Estimated by a model fitted to DFT

compound; theory; remark; result
P4/mmm FeNi(100) on a F-43m ZnS(110) substrate; estimated r2SCAN+rVV10; this method failed a lab check: work of separation; work of interfacial separation 1.49 J m⁻²
Pnma YAlO3(001) on Fm-3m Li2Se(110); estimated r2SCAN+rVV10; -; work of interfacial separation 1.14 J m⁻²
I41/amd YPO4(100) on a Pmmm KAuO2(011) substrate; estimated r2SCAN+rVV10; -; work of interfacial separation 0.68 J m⁻²
Fm-3m LaS(100) on a Pm-3m SrHg(110) substrate; estimated r2SCAN+rVV10; -; work of interfacial separation 0.82 J m⁻²
Fm-3m LaH2(111) on a P42/nmc ZrO2(001) substrate; estimated r2SCAN+rVV10; this method failed a lab check: work of separation; work of interfacial separation 1.58 J m⁻²
P63/mmc CuS(0001) on a P-3m1 Tm2O2S(0001) substrate; estimated r2SCAN+rVV10; this method failed a lab check: work of separation; work of interfacial separation 1.46 J m⁻²
Pm-3m TiIr3(110) on a Pnma Nb2C(011) substrate; estimated r2SCAN+rVV10; -; work of interfacial separation 4.18 J m⁻²
Cmc21 Sr2Nb2O7(010) on P2/c YTaO4(010); estimated r2SCAN+rVV10; -; work of interfacial separation 0.68 J m⁻²
Fm-3m Rh(100) on a Pnnm CuSe2(101) substrate; estimated r2SCAN+rVV10; -; work of interfacial separation 3.34 J m⁻²
Pm-3n V3Sn(111) on a Pm-3n V3Ge(111) substrate; estimated r2SCAN+rVV10; -; work of interfacial separation 5.54 J m⁻²
P6/mmm ThNi2(10-11) on Fm-3m Al(111); estimated r2SCAN+rVV10; -; work of interfacial separation 2.76 J m⁻²
Pnma Ca2Si(011) on a Cmcm BaCu4S3(010) substrate; estimated r2SCAN+rVV10; -; work of interfacial separation 1.13 J m⁻²
Pm-3m Ti3InN(110) on a P63/mmc Mg(0001) substrate; estimated r2SCAN+rVV10; -; work of interfacial separation 2.15 J m⁻²
Ce(111) in contact with Ga2O3(010) (β-gallia structure); estimated r2SCAN+rVV10; this method failed a lab check: a work of adhesion's change between two substrates; work of separation (WoS) 3.19 J m⁻²
F-43m InP(111)A on a R-3m Ge4As2Te7(0001) substrate; estimated r2SCAN+rVV10; -; work of interfacial separation 0.35 J m⁻²
Fm-3m Al(111) on a P6/mmm TiB2(10-11) substrate; estimated r2SCAN+rVV10; -; work of interfacial separation 2.6 J m⁻²
Pm-3m TiRu(110) on a P-1 Bi4O7(010) substrate; estimated r2SCAN+rVV10; this method failed a lab check: work of separation; work of interfacial separation 2.92 J m⁻²
R-3m NaYS2(0001) on a R-3m RbLuS2(0001) substrate; estimated r2SCAN+rVV10; -; work of interfacial separation 1.16 J m⁻²
Pnma CaSnO3(100) on a Pnma PrScO3(100) substrate; estimated r2SCAN+rVV10; -; work of interfacial separation 3.16 J m⁻²
Pm-3m RbAu(110) on a Pnma MoO3(100) substrate; estimated r2SCAN+rVV10; -; work of interfacial separation 0.91 J m⁻²
Fm-3m Pt(100) on P63/mcm Zr5Si3(10-10); estimated r2SCAN+rVV10; -; work of interfacial separation 5.99 J m⁻²
I4/mmm TaNi2(110) on Pnma GaO2H(100); estimated r2SCAN+rVV10; this method failed a lab check: work of separation; work of interfacial separation 1.11 J m⁻²
Pnnm CrB4(101) on Fd-3m CoAl2O4(100); estimated r2SCAN+rVV10; this method failed a lab check: work of separation; work of interfacial separation 2.4 J m⁻²
P63/mmc ScTe(10-10) on a P63/mmc Sr(10-10) substrate; estimated r2SCAN+rVV10; -; work of interfacial separation 0.83 J m⁻²
Fm-3m LaMg3(111) on a Fd-3m Ge(111) substrate; estimated r2SCAN+rVV10; this method failed a lab check: work of separation; work of interfacial separation 2.3 J m⁻²
P6/mmm ThIr5(11-21) on a P-62m TaN(10-10) substrate; estimated r2SCAN+rVV10; -; work of interfacial separation 4.64 J m⁻²
P63/mmc Cd(0001) on a F-43m BN(110) substrate; estimated r2SCAN+rVV10; this method failed a lab check: work of separation; work of interfacial separation 0.45 J m⁻²
Pnma Ir2Si(010) on a Pnma LaGaO3(100) substrate; estimated r2SCAN+rVV10; this method failed a lab check: work of separation; work of interfacial separation 1.92 J m⁻²
Fm-3m Ag(110) on Im-3m Na(100); estimated r2SCAN+rVV10; -; work of interfacial separation 1.32 J m⁻²
P63/mmc PtSn(10-10) on a Pca21 CoAsS(010) substrate; estimated r2SCAN+rVV10; this method failed a lab check: work of separation; work of interfacial separation 0.93 J m⁻²
Im-3m Na(111) on Cmcm CaAg(010); estimated r2SCAN+rVV10; -; work of interfacial separation 0.65 J m⁻²
Sr(111) in contact with HfO2(001) (tetragonal zirconia structure); estimated r2SCAN+rVV10; this method failed a lab check: a work of adhesion's change between two substrates; work of separation (WoS) 1.27 J m⁻²